Surrogate-model predictions

## beta-Ga2O3 (space group C2/m), interstitial Cu next to interstitial Ga
ML-estimated HSE06 hybrid DFT results
E$_{b}$ (neutral defects, positive = bound): 1.21 eV

## monoclinic HfO2 (space group P21/c), Re on Hf's site next to interstitial Mn
estimated HSE06 hybrid DFT results
remark: shallow levels aren't counted
(0/-) charge transition level above the VBM: 4.39 eV